Rough figures, taken from calculations and perturbed at random.

In this work, the (2+/+) level relative to the valence band maximum for a vacant nitrogen site neighboring a lithium atom occupying an aluminum lattice site (VN–LiAl) in AlN at the approximate PBE0 level is about 0.7 eV.
In this work, the electron Schottky barrier shift Δφ_Bn for the Ga-on-Si substitution with 1 Ti, 2 Ge and 2 Si neighbours at the a-Ti0.33(Si,Ge)0.67-on-Si0.5Ge0.5 contact (layer 1, site 2, sample 2) at the approximate r²SCAN (Ansatz, on VASP's structure) level is about 0.3 eV.
Going by approximate HSE06, the pair binding energy (Fermi energy at mid-gap, positive means attraction) for a scandium atom occupying a hafnium lattice site neighboring a scandium atom occupying a hafnium lattice site (ScHf–ScHf) in monoclinic HfO2 (P21/c) should be about -0.05 eV.
The approximate r2SCAN number for the energy of segregation from the germanium interior to the interface of the Li interstitial at the interface between Ge and the Si(001) substrate (1.69 x 10^14 cm^-2) is about -0.15 eV.
Applied to the In0.5Ga0.5P/GaAs(001) interface, approximate r2SCAN gives the conduction-band edge of In0.5Ga0.5P above that of GaAs as 0.19 eV.
For the (+/0) level's depth below the conduction band minimum for a tantalum atom occupying a hafnium lattice site neighboring an aluminum atom occupying a zirconium lattice site (TaHf–AlZr) in ordered Hf0.5Zr0.5O2 (Pc, chemically ordered alloy), the approximate HSE06 value is 4.59 eV.
We consider a fluorine atom occupying an oxygen lattice site (FO) in hafnon (HfSiO4), for which the approximate HSE06 metastable (+/0) level's depth below the conduction band minimum is 0.5 eV.
Turning to N in place of As or P at the interface of In0.5Ga0.5As on InP(001) (1.43×10¹⁴ per cm²), the approximate HSE06 change in the band offsets of In0.5Ga0.5As relative to InP amounts to -0.02 eV.
The approximate r2SCAN data give the highest transition-state energy among solute hops for vacancy-assisted diffusion of substitutional fluorine on nitrogen sites in orthorhombic Si2N2O (q=+3) (remark: r2SCAN's barrier changed by -0.31 eV from the smaller supercell to the larger, so it may not be converged in the cell's size; The guest and the vacancy have formal charges of one sign, so they may repel, and be kept together only by the definition; At the highest saddle the closed shell isn't the lowest electronic state) as about 4.31 eV.
[approximate HSE06] The pair binding energy (neutral pair from neutral constituents, positive means attraction) for the oxygen self-interstitial neighboring a tantalum atom occupying a hafnium lattice site (O_i–Ta_Hf) in ordered Hf0.5Zr0.5O2 (Pc, chemically ordered alloy) (remark: the host may rearrange around Ta_Hf–O_i(0)) is 2.19 eV.
[approximate r2SCAN] The migration barrier for 3D percolation for Co_i diffusion in fluorite-type CaF2 (q=+1, unpaired electrons: 2) is about 2.3 eV.
The approximate HSE06 prediction for the (0/-) level relative to the valence band maximum of B on Ga's site next to interstitial N in wurtzite GaN (P63mc) is 2.10 eV.
With exchange and correlation described by approximate HSE06, the migration barrier for 3D percolation for vacancy-assisted diffusion of substitutional copper on cadmium sites in CdTe (q=-2, unpaired electrons: 1) is about 0.5 eV.
This section concerns a sodium atom occupying a tin lattice site neighboring a potassium atom occupying a tin lattice site (NaSn–KSn) in romarchite (SnO), whose pair binding energy (neutral pair from neutral constituents, positive means attraction) in approximate HSE06 is about -0.27 eV.
